Pa2In3IBr2Cl12 [P4/mmm] was studied in ML-r2SCAN + SOC, where its spin splitting of the valence band equals 0.0 meV.

BaCaLa2O5 [P-3] was studied in ML-r2SCAN + SOC, where its spin splitting of the valence band equals 0.0 meV.

Cs5K12H3I10Br4 [C2/m] was studied in ML-r2SCAN + SOC, where its spin splitting of the valence band equals 0.0 meV.

Within ML-r2SCAN + SOC, CdCuF4 [P-43m] is found to have a spin splitting of the valence band of 0.0 meV.

YPaN2Se [I4mm] was studied in ML-r2SCAN + SOC, where its spin splitting of the valence band equals 0.0 meV.

Within ML-r2SCAN + SOC, InGa2AlTe6 [C2/c] is found to have a spin splitting of the valence band of 0.0 meV.

Within ML-r2SCAN + SOC, LaH2Cl [P2/m] is found to have a spin splitting of the valence band of 0.0 meV.

Rb2ThTe3 [C2/m] was studied in ML-r2SCAN + SOC, where its spin splitting of the valence band equals 0.0 meV.

K2Hg3Sn2S8 [P-1] was studied in ML-r2SCAN + SOC, where its spin splitting of the valence band equals 0.0 meV.

Sr2CdCrO6 [Fm-3m] was studied in ML-r2SCAN + SOC, where its spin splitting of the valence band equals 0.0 meV.

HfRh3O6 [R-3] was studied in ML-r2SCAN + SOC, where its spin splitting of the valence band equals 0.0 meV.

Within ML-r2SCAN + SOC, La(BH4)3 [Fm-3c] is found to have a spin splitting of the valence band of 0.0 meV.

Tl4OSe [P21/m] was studied in ML-r2SCAN + SOC, where its spin splitting of the valence band equals 0.0 meV.

InY2N3 [Cc] was studied in ML-r2SCAN + SOC, where its spin splitting of the valence band equals 0.1 meV.

Within ML-r2SCAN + SOC, BaGeSe2 [Pmc21] is found to have a spin splitting of the valence band of 23.0 meV.

Cs8AlZn3Bi2Sb9 [P1] was studied in ML-r2SCAN + SOC, where its spin splitting of the valence band equals 32.0 meV.

Within ML-r2SCAN + SOC, Cs6K5InBr12 [C2] is found to have a spin splitting of the valence band of 0.6 meV.

Within ML-r2SCAN + SOC, RbHfF5 [P1] is found to have a spin splitting of the valence band of 4.7 meV.

NaH2Cl3 [P21/m] was studied in ML-r2SCAN + SOC, where its spin splitting of the valence band equals 0.0 meV.

CsBiCaTe3 [P21/m] was studied in ML-r2SCAN + SOC, where its spin splitting of the valence band equals 0.0 meV.

Within ML-r2SCAN + SOC, Rb7PaI6Br5 [C2] is found to have a spin splitting of the valence band of 2.3 meV.

Ca3SrS4 [Cmmm] was studied in ML-r2SCAN + SOC, where its spin splitting of the valence band equals 0.0 meV.

Within ML-r2SCAN + SOC, ZrTe20Br6O39 [P-3m1] is found to have a spin splitting of the valence band of 0.0 meV.

LiLa4AgO8 [Cmmm] was studied in ML-r2SCAN + SOC, where its spin splitting of the valence band equals 0.0 meV.

Within ML-r2SCAN + SOC, CsRb2K3F6 [C2/m] is found to have a spin splitting of the valence band of 0.0 meV.

RaSrHfSnO6 [F-43m] was studied in ML-r2SCAN + SOC, where its spin splitting of the valence band equals 0.0 meV.

Within ML-r2SCAN + SOC, C8H18Pa2S4 [P1] is found to have a spin splitting of the valence band of 18.9 meV.

InAl2N3 [Cmc21] was studied in ML-r2SCAN + SOC, where its spin splitting of the valence band equals 0.2 meV.

C12H44Cl4O16P4 [P-1] was studied in ML-r2SCAN + SOC, where its spin splitting of the valence band equals 0.0 meV.

Within ML-r2SCAN + SOC, Cs2NbVCu2Ag2Te8 [Ama2] is found to have a spin splitting of the valence band of 6.5 meV.

Within ML-r2SCAN + SOC, RaLaBiO4 [Imma] is found to have a spin splitting of the valence band of 0.0 meV.

Within ML-r2SCAN + SOC, Ra8Hg4S9O3 [P-1] is found to have a spin splitting of the valence band of 0.0 meV.